Output of a DFT surrogate (not calculations)

1. Pt2Ge (P-62m, #189), (10-10) face: ML-r2SCAN+rVV10 surface energy 1.58 J/m2
2. P4/nmm TaMoN (001) on top of P4_12_12 TeO2 (100): ML-r2SCAN+rVV10 (remark: this method failed a lab check) work of separation 1.38 J/m²